ML estimates for known or invented materials.

We ran ML-r2SCAN on tungsten containing dissolved carbon at 650 kelvin and found that its ΔG_seg at grain boundaries is -2.83 eV.